Within ML-HSE, a W atom occupying a Nb lattice site in NbBaSbO6 (space group P-31c) (remark: further charges may be stable) is found to have a (+/0) defect level above the top of the valence band of 3.3 eV.
Within ML-r2SCAN+rVV10, the (100) surface of Zn2InPS2 (space group Imm2) is found to have a surface energy of 0.7 J m⁻².
The Rb vacancy in AgY2RbS4 (space group Cmcm) was studied in ML-r2SCAN with HSE06 band edges (remark: further charges may be stable), where its (0/-) defect level above the top of the valence band equals 0.1 eV.
Within ML-HSE, the (100) VTaMg2O6 surface (space group P21/m) (from the bulk band edges) is found to have an IP of 4.9 eV.